Machine-learning estimates for real and hypothetical materials (not calculations).

formula  method  remark  result
amorphous Si31S69  ML-r2SCAN+D3  a learned potential made the glass  ΔE_form -0.61 eV atom⁻¹
largely disordered PtCd on amorphous HfO2 with 7 O/nm² between them  ML-DFT (r2SCAN)  a learned potential made the glass; this method failed a lab check  EWF 5.69 eV